{"compound": "SiNbPd₆", "space_group": "#25", "method": "ML-DFT-r2SCAN", "ΔH_f [eV atom⁻¹]": -0.44}
{"compound": "Sr3Ag2Fe2O5S2", "space_group": "I4/mmm", "system": "(101) surface, from the bulk band edges", "method": "ML-DFT-HSE06", "E_vac − E_VBM [eV]": 4.60}
{"compound": "CsTa₃HfSn₈N₁₆", "space_group": "#187", "method": "ML-DFT-r2SCAN", "K_0 [GPa]": 69}
{"compound": "interface of ZnCdS (Zn fraction 0.3125) with GaAs, pseudomorphic on ZnSe(001)", "method": "ML-HSE06 + SOC", "remark": "this method failed a lab check", "barrier height for holes going from the first layer to the second layer [eV]": -1.45}
{"compound": "interface of K₀.₅Na₀.₅SbO₃ with NaSbO₃, pseudomorphic on KTaO₃(001)", "method": "an ML model of a dielectric-dependent hybrid + SOC", "remark": "this method failed a lab check", "barrier height for holes going from the first layer to the second layer [eV]": 0.20}
{"compound": "Zn₆Ga₅PSe₁₆", "space_group": "#81", "method": "ML-r2SCAN+rVV10", "K_0 [GPa]": 44.9}
{"compound": "interface of MgSSe (Se fraction 0.5) with GaAsP (P fraction 0.75), pseudomorphic on InP(001)", "method": "ML-HSE06 + SOC", "remark": "this method failed a lab check", "barrier height for holes going from the first layer to the second layer [eV]": -1.89}
{"compound": "Rh₂Sn/CdSe (0001̄)", "method": "ML-DFT-r2SCAN", "interfacial energy per unit area (γ_int) [J m⁻²]": 0.74}
{"compound": "F2CuZr", "space_group": "I41/amd", "system": "neutral Zr vacancy, Zr-rich", "method": "ML-DFT-r2SCAN", "ΔE_f [eV]": 1.42}
{"compound": "P61 In2Se3(10-10) on Fm-3m CaS(100)", "method": "ML-r2SCAN+rVV10 with HSE06 band edges", "barrier height for holes going from the film to the substrate [eV]": 0.51}
{"compound": "interface of MgSSe (Se fraction 0.5625) with AlAsSb (Sb fraction 0.5), pseudomorphic on Zn₀.₆₂₅Cd₀.₃₇₅Se(001)", "method": "ML-HSE06 + SOC", "remark": "this method failed a lab check", "barrier height for electrons going from the first layer to the second layer [eV]": 0.01}
{"compound": "Na₂SnSe₂S", "space_group": "#36", "method": "ML-r2SCAN and r2SCAN+rVV10", "static k value": 7.5}